Learned estimates of DFT results for known or invented materials

ML-r2SCAN+U run on HoSnTaO6 (P42nm), (100) surface (remark: 4f levels left out) finished: ionization potential (IP) = 7.6 eV
ML-r2SCAN run on Sc4AlGa3F24 (P2/c) finished: predicted electronic band gap = 6.8 eV
an ML model of a learned potential run on amorphous Te₀.₅₈Sb₀.₂₈As₀.₀₇S₀.₀₇ finished: specific mass = 5.8 g/cm3
ML-r2SCAN+rVV10 run on orthorhombic MnSnCdSe₃ (Cmcm) finished: enthalpy of formation = -0.6 eV/atom
ML-HSE06 with spin–orbit coupling run on Al0.0625Ga0.9375Sb/In0.25Al0.3125Ga0.4375Sb on InP(110) (remark: this method failed a lab check) finished: valence band offset E_v(Al₀.₀₆₂₅Ga₀.₉₃₇₅Sb) − E_v(In₀.₂₅Al₀.₃₁₂₅Ga₀.₄₃₇₅Sb) = 0.0 eV
ML-r2SCAN+U run on monoclinic NiZnGe₂O₆ (P2₁/c) (remark: without LO-TO splitting) finished: highest-frequency Γ mode without LO–TO splitting = 847 1/cm
ML-r2SCAN, from the Fermi surface run on tetragonal Ga₂Ru₂La (I4/mmm) finished: mean plasma energy ħω_p = 3.7 eV
ML-r2SCAN run on amorphous La₀.₆₁Hf₀.₂₃Zr₀.₁₆O₁.₇ (remark: a learned potential made the glass) finished: static dielectric constant = 24
ML-HSE06 run on monoclinic Cu₂LaO₄ (C2/c) finished: ε_inf = 5.9
ML-HSE06 run on triclinic Hg₂P₂O₇·2H₂O (P-1), La_{Hg} center (remark: further charges may be stable) finished: (+1/0) donor level above the valence band = 3.3 eV
ML-r2SCAN run on monoclinic Tm₂SI₄ (C2/c), V_{S}⁰ center, S-rich finished: E_f = 4.7 eV
ML-r2SCAN+rVV10 run on triclinic C₉H₈O₄S (P-1) finished: effective mass of electrons = 5 mₑ
ML-r2SCAN run on trigonal Ag₅Zr₆Li₁₀F₃₉ (P-31m) finished: effective mass of electrons = 1.8 mₑ
ML-HSE06 run on tetragonal Fe₂CdS₄ (I-4), Br_{S} center (remark: further charges may be stable) finished: (+1/0) donor level above the valence band = 1.7 eV
ML-r2SCAN run on monoclinic Pt₃Ba₆Sb (P2₁/m) finished: plasma frequency = 1.3 eV
ML-RPBE run on monoclinic YLuCs₂Si₂S₈ (C2), (001) surface finished: E_ads(H) from RPBE = 1.5 eV